Rough figures, taken from calculations and perturbed at random

* tetragonal hafnium orthosilicate (HfSiO₄) (#141), complex of a La dopant on a Hf site and a La dopant on a Hf site: approximate HSE06 ε(1-/0) − Ev 0.17 eV
* hexagonal zinc(II) oxide (ZnO) (#186), vacancy-mediated In diffusion on the Zn sublattice, wurtzite, 1- charge state: approximate r2SCAN migration energy for two-dimensional diffusion in the (0 0 1) plane 1.35 eV